Estimates from a network trained on simulations for real and hypothetical materials.

ML-r2SCAN+rVV10 with HSE06 band edges run on orthorhombic Cu₃Sn(001) on an orthorhombic ZrO₂(110) substrate (remark: this method failed a lab check) finished: n-SBH = 2.0 eV
ML-r2SCAN+rVV10 with HSE06 band edges run on cubic V₃Sb(111) on a hexagonal CdSe(0001)A substrate (remark: this method failed a lab check) finished: n-SBH = -0.1 eV
ML-r2SCAN+rVV10 with HSE06 band edges run on tetragonal CrO₂(110) on a trigonal MgCl₂(0001) substrate (remark: this method failed a lab check) finished: n-SBH = 4.3 eV
ML-r2SCAN+rVV10 with HSE06 band edges run on P63/mmc Mg(0001) on Pm-3m SrTiO3(100) (remark: this method failed a lab check) finished: n-SBH = 0.1 eV
ML-r2SCAN+rVV10 with HSE06 band edges run on cubic YB₆(110) on a tetragonal HfO₂(001) substrate (remark: this method failed a lab check) finished: n-SBH = 1.7 eV
ML-r2SCAN+rVV10 with HSE06 band edges run on hexagonal Os(0001) on an orthorhombic GeS(100) substrate (remark: this method failed a lab check) finished: n-SBH = 0.6 eV
ML-r2SCAN+rVV10 with HSE06 band edges run on cubic Cu₁₅Si₄(100) on a monoclinic HfO₂(101̄) substrate (remark: this method failed a lab check) finished: n-SBH = 2.0 eV
ML-r2SCAN+rVV10 with HSE06 band edges run on cubic LaPd₃(100) on a trigonal CaZn₂P₂(0001) substrate (remark: this method failed a lab check) finished: n-SBH = 1.0 eV
ML-r2SCAN+rVV10 with HSE06 band edges run on cubic YP(100) on an orthorhombic PbCl₂(101) substrate (remark: this method failed a lab check) finished: n-SBH = 1.0 eV
ML-r2SCAN+rVV10 with HSE06 band edges run on tetragonal MoO₂(100) on a rhombohedral Ca₂PI(0001) substrate (remark: this method failed a lab check) finished: n-SBH = 2.0 eV
ML-r2SCAN+rVV10 with HSE06 band edges run on Cmc21 WP2(111) on Pca21 HfO2(100) (remark: this method failed a lab check) finished: n-SBH = 2.0 eV
ML-r2SCAN+rVV10 with HSE06 band edges run on tetragonal V₃B₂(201) on a cubic MgAl₂O₄(110) substrate (remark: this method failed a lab check) finished: n-SBH = 3.0 eV